To the reader: each result here is what a machine-learned model estimates the named functional would give, not a calculation or measurement. Some random noise has been added.

At the ML-predicted r²SCAN level, the relaxed work of separation (cost per unit area of detaching the film, with the impurity on the more favourable face) for an overlayer of In(101) on α-cristobalite-type SiO$_2$(101) with 0.89 ML of S at the buried interface (remark: not checked against measurements) is 0.0 J/m2.
For reference, the ML-predicted r²SCAN relaxed film-substrate work of separation for the W(110)/B-ended W$_2$B(001) stack with 3.2 atoms of Cl per square nanometre between the layers (remark: not checked against measurements) is about 1.1 J/m2.
The value we adopt for the ML-predicted r²SCAN relaxed work of separation (cost per unit area of detaching the film, with the impurity on the more favourable face) of the Mo(110)/tetragonal zirconia-type ZrO$_2$(001) junction incorporating an amount of B equivalent to 0.38 ML (remark: not checked against measurements) is about 1.6 J/m2.
Method: ML-predicted r²SCAN; property: relaxed interfacial work of separation; structure: Ti-ended TiB$_2$(0001) coated with La(111), with an amount of Cl equivalent to 1.12 ML at the boundary (remark: not checked against measurements); value: about 0.9 J/m2.
The ML-predicted r2SCAN+rVV10 result for the interfacial work of separation (both surfaces relaxed, impurity retained by the one that binds it more strongly) of Cu(001) on V-ended V$_2$AlC(0001) with an amount of Cl equivalent to 0.25 ML trapped beneath the film (remark: this method has passed no lab check, and failed one on pairs that react) is about 1.01 J/m2.
In the ML-predicted r2SCAN+rVV10 description of the Co(0001)/MoSi$_2$(001) stack with N at a dose of 3.3e14 cm^-2 between the layers (remark: this method has passed no lab check, and failed one on pairs that react), the work of adhesion (energy per area to part the interface into relaxed surfaces, leaving the impurity where the energy is lower) is about 3.4 J/m2.
Modelling an overlayer of Cu(001) on rock salt-type TaN(001) with 12.5 F atoms per square nanometre at the buried interface (remark: this method has passed no lab check, and failed one on pairs that react) with ML-predicted r2SCAN+rVV10, one finds that the relaxed separation energy per unit area is 1.05 J/m2.
When the Os(0001)-on-B-ended TiB$_2$(0001) interface carrying a sheet density of 1.1e15 Cl atoms per cm² (remark: this method has passed no lab check, and failed one on pairs that react) is treated with ML-predicted r2SCAN+rVV10, the relaxed work of separation is 1.1 J/m2.
Question: For a layer of Au(111) on a substrate of Ti-ended Ti$_2$SC(0001) with 6.5e14 S atoms per square centimetre sandwiched between them (remark: not checked against measurements), what is the relaxed work of separation in ML-predicted r²SCAN? Answer: 0.6 J/m2.
System: the Pb(111)/B-ended TaB$_2$(0001) interface after the addition of 9.4e14 Cl atoms per square centimetre (remark: this method has passed no lab check, and failed one on pairs that react); functional: ML-predicted r2SCAN+rVV10; relaxed interfacial work of separation: 0.4 J/m2.
At the ML-predicted r2SCAN+rVV10 level, the work of separation (relaxed separated slabs minus the joined interface, per unit area, with the impurity on its preferred side) for Pt(111) on ReO$_3$(110) with 10.7 atoms of B per square nanometre where the two meet (remark: this method has passed no lab check, and failed one on pairs that react) is 1.3 J/m2.
